Estimated by a model fitted to DFT

1. face-centered cubic silver(110)/WC-type zirconium monotelluride (11$\bar{2}$0): estimated r²SCAN+rVV10 work of separation 1.3 J/m²
2. cubic Sc$_{3}$InN(110)/cubic TbHg(110): estimated r²SCAN+rVV10 work of separation 2.2 J/m²
3. tetragonal Hf$_{2}$Ge(112)/monoclinic scandium niobate (010): estimated r²SCAN+rVV10 (remark: this method failed a lab check: work of separation) work of separation 1.8 J/m²
4. P63/mmc Os(10-10) on I4/mmm Tb2O2Te(101): estimated r²SCAN+rVV10 (remark: this method failed a lab check: work of separation) work of separation 1.8 J/m²
5. monoclinic Ta$_{6}$S(100)/bcc molybdenum(110): estimated r²SCAN+rVV10 work of separation 4.5 J/m²
6. cubic lanthanum aluminate (110)/1:2 ordered perovskite barium magnesium niobate (01$\bar{1}$1): estimated r²SCAN+rVV10 work of separation 1.2 J/m²
7. R-3m KLaO2(10-14) on Fm-3m KCl(110): estimated r²SCAN+rVV10 work of separation 0.4 J/m²
8. cubic LaRu$_{2}$(100)/β-Mo$_{2}$N(001): estimated r²SCAN+rVV10 work of separation 3.1 J/m²
9. Fm-3m ZrO2(111) on P63/mmc K3Bi(0001): estimated r²SCAN+rVV10 work of separation 0.5 J/m²
10. cubic hafnium carbide (100)/cubic indium phosphide (100): estimated r²SCAN+rVV10 (remark: this method failed a lab check: work of separation) work of separation 1.9 J/m²
11. hexagonal palladium silicide (0001)/hexagonal Ta$_{4}$AlC$_{3}$(0001): estimated r²SCAN+rVV10 work of separation 4.4 J/m²
12. tetragonal zirconium trialuminide (101)/fcc lead(110): estimated r²SCAN+rVV10 work of separation 1.6 J/m²
13. D03 LaMg$_{3}$(110)/orthorhombic hafnium disilicide (021): estimated r²SCAN+rVV10 work of separation 2.5 J/m²
14. Fm-3m Rb2Te(111) on Fm-3m Rb2PbCl6(111): estimated r²SCAN+rVV10 work of separation 0.4 J/m²
15. cubic actinium dihydride (110)/cuprite cuprous oxide (111): estimated r²SCAN+rVV10 (remark: this method failed a lab check: work of separation) work of separation 1.9 J/m²
16. cubic LuNiSb(100)/cubic germanium telluride (110): estimated r²SCAN+rVV10 work of separation 1.5 J/m²
17. niobium monoxide (110) (niobium monoxide structure) with an iridium(001) overlayer: estimated r²SCAN+rVV10 (remark: this method has passed no lab check, and failed one on pairs that react) work of separation 4.2 J/m²
18. bcc lithium(110)/orthorhombic Y$_{4}$C$_{5}$(110): estimated r²SCAN+rVV10 work of separation 1.4 J/m²
19. orthorhombic Pd$_{2}$B(010)/monoclinic zirconia(110): estimated r²SCAN+rVV10 (remark: this method failed a lab check: work of separation) work of separation 1.1 J/m²
20. rhenium diboride (10$\bar{1}$0) (rhenium diboride structure) with a rhodium(001) overlayer: estimated r²SCAN+rVV10 (remark: this method has passed no lab check, and failed one on pairs that react) work of separation 5.6 J/m²
21. Pmmn TaNi3(100) on Pnma SrCaSn(001): estimated r²SCAN+rVV10 (remark: this method failed a lab check: work of separation) work of separation 2.1 J/m²
22. tetragonal tin(110)/trigonal hafnium ditelluride (0001): estimated r²SCAN+rVV10 work of separation 0.4 J/m²
23. orthorhombic hafnium pentatelluride (010)/rhombohedral Pt$_{3}$Te$_{4}$(0001): estimated r²SCAN+rVV10 work of separation 0.3 J/m²
24. tetragonal tetrapalladium sulfide (100)/tetragonal Ti$_{3}$Ge(101): estimated r²SCAN+rVV10 work of separation 4.6 J/m²
25. WC-type molybdenum phosphide (0001)/tetragonal barium trisulfide (001): estimated r²SCAN+rVV10 (remark: this method failed a lab check: work of separation) work of separation 3.8 J/m²
26. R-3 ZnSnF6(11-20) on I41/amd ScPO4(110): estimated r²SCAN+rVV10 work of separation 1 J/m²
27. fcc copper(100)/tetragonal zinc gallium selenide (100): estimated r²SCAN+rVV10 (remark: this method failed a lab check: work of separation) work of separation 1 J/m²
28. Im-3m W(110) on R-3m B6As(01-12): estimated r²SCAN+rVV10 (remark: this method failed a lab check: work of separation) work of separation 3.9 J/m²
29. tantalum pentoxide (110) (B-type pentoxide structure) with an aluminum(111) overlayer: estimated r²SCAN+rVV10 (remark: this method failed a lab check: a work of adhesion's change between two substrates) work of separation 1.2 J/m²
30. lanthanum hexaboride (111) (calcium hexaboride structure) with a strontium(001) overlayer: estimated r²SCAN+rVV10 (remark: this method has passed no lab check, and failed one on pairs that react) work of separation 1.3 J/m²
31. cubic niobium-germanium(111)/hexagonal CaAgAs(0001): estimated r²SCAN+rVV10 (remark: this method failed a lab check: work of separation) work of separation 1.5 J/m²
32. Pm-3m NiAl(111) on Fm-3m BaTe(100): estimated r²SCAN+rVV10 (remark: this method failed a lab check: work of separation) work of separation 1.1 J/m²